ML-DFT-r2SCAN gives YTiCr2 in #123 an elastic constant (C66) of 36.3 GPa.